# Surrogate-model predictions for materials that may not exist (not simulated directly)

According to ML-r2SCAN with HSE06 band edges, the ZrRuSi–SiGe(110) interface (remark: this method failed a lab check) has an n-SBH of 0.5 eV.

According to ML-r2SCAN with HSE06 band edges, the ErGa₃–Si(001) interface (remark: this method failed a lab check; 4f levels left out) has an n-SBH of 0.2 eV.

At the ML-r2SCAN with HSE06 band edges level, the ScNi–N-terminated diamond(001) interface (remark: this method failed a lab check) shows an n-SBH of 3.5 eV.

According to ML-r2SCAN with HSE06 band edges, the ScPt–SiGe(110) interface (remark: this method failed a lab check) has an n-SBH of 0.6 eV.

According to ML-r2SCAN with HSE06 band edges, the NiSi–AlGaN₂(101̄0) interface (remark: this method failed a lab check) has an n-SBH of 1.6 eV.

According to ML-r2SCAN with HSE06 band edges, the VSi₂–3C-SiC(110) interface (remark: this method failed a lab check) has an n-SBH of 0.5 eV.

At the ML-r2SCAN with HSE06 band edges level, the ErGa₂–ZnO(101̄0) interface (remark: this method failed a lab check; 4f levels left out) shows an n-SBH of -0.4 eV.

At the ML-r2SCAN with HSE06 band edges level, TaAl3 on SiGe(001) (remark: this method failed a lab check) shows an n-SBH of 0.6 eV.

At the ML-r2SCAN with HSE06 band edges level, the YGa–InGaP₂(110) interface (remark: this method failed a lab check) shows an n-SBH of 0.7 eV.

At the ML-r2SCAN with HSE06 band edges level, NiSb2 on AlN(0001) (remark: this method failed a lab check) shows an n-SBH of 2.2 eV.

According to ML-r2SCAN with HSE06 band edges, the AuCu–Si(110) interface, with segregated Li (remark: this method failed a lab check) has an n-SBH of 0.6 eV.

According to ML-r2SCAN with HSE06 band edges, the YRh–c-BN(110) interface (remark: this method failed a lab check) has an n-SBH of 2.6 eV.

According to ML-r2SCAN with HSE06 band edges, the CoAl–c-BN(001) interface (remark: this method failed a lab check) has an n-SBH of 2.9 eV.

At the ML-r2SCAN with HSE06 band edges level, the Zr₃Si₂–6H-SiC(0001) interface (remark: this method failed a lab check) shows an n-SBH of 0.7 eV.

According to ML-r2SCAN with HSE06 band edges, the NbRh–Si(001) interface, with segregated Ti (remark: this method failed a lab check) has an n-SBH of 0.5 eV.

At the ML-r2SCAN with HSE06 band edges level, the La₃Se₄–β-Ga₂O₃(100) interface (remark: this method failed a lab check) shows an n-SBH of 0.1 eV.

According to ML-r2SCAN with HSE06 band edges, LaPd3 on ZnS(001) (remark: this method failed a lab check) has an n-SBH of 1.0 eV.

According to ML-r2SCAN with HSE06 band edges, the ScIr–diamond(110) interface (remark: this method failed a lab check) has an n-SBH of 4.3 eV.

According to ML-r2SCAN with HSE06 band edges, the HfPt₃–SiGe(110) interface (remark: this method failed a lab check) has an n-SBH of 0.7 eV.

At the ML-r2SCAN with HSE06 band edges level, the LaPd₅–CdSe(0001̄) interface (remark: this method failed a lab check) shows an n-SBH of 0.0 eV.

According to ML-r2SCAN with HSE06 band edges, VNi2Ga on AlGaN2(000-1) (remark: this method failed a lab check) has an n-SBH of 2.1 eV.

According to ML-r2SCAN with HSE06 band edges, the LaGe–AlGaN₂(101̄0) interface (remark: this method failed a lab check) has an n-SBH of 1.8 eV.

At the ML-r2SCAN with HSE06 band edges level, the YRh–Si(111) interface (remark: this method failed a lab check) shows an n-SBH of 0.3 eV.

According to ML-r2SCAN with HSE06 band edges, the TiFe–SiGe(110) interface (remark: this method failed a lab check) has an n-SBH of 0.5 eV.

At the ML-r2SCAN with HSE06 band edges level, the Zr₂Ga–AlN(0001̄) interface (remark: this method failed a lab check) shows an n-SBH of 1.7 eV.

At the ML-r2SCAN with HSE06 band edges level, VAu2 on CdZnTe2(110) (remark: this method failed a lab check) shows an n-SBH of 0.7 eV.

At the ML-r2SCAN with HSE06 band edges level, the ErH₂–AlN(0001) interface (remark: this method failed a lab check; 4f levels left out) shows an n-SBH of 1.3 eV.

According to ML-r2SCAN with HSE06 band edges, the Hf₃Si₂–BAs(001) interface (remark: this method failed a lab check) has an n-SBH of 1.1 eV.

According to ML-r2SCAN with HSE06 band edges, Hf5Sn3 on ZnS(001) (remark: this method failed a lab check) has an n-SBH of 1.0 eV.

At the ML-r2SCAN with HSE06 band edges level, ScNi2Ga on N-terminated diamond(111) (remark: this method failed a lab check) shows an n-SBH of 0.6 eV.

At the ML-r2SCAN with HSE06 band edges level, the Ni₂In–SiGe(110) interface (remark: this method failed a lab check) shows an n-SBH of 0.7 eV.

At the ML-r2SCAN with HSE06 band edges level, the Cu₂Sb–3C-SiC(001) interface (remark: this method failed a lab check) shows an n-SBH of 0.4 eV.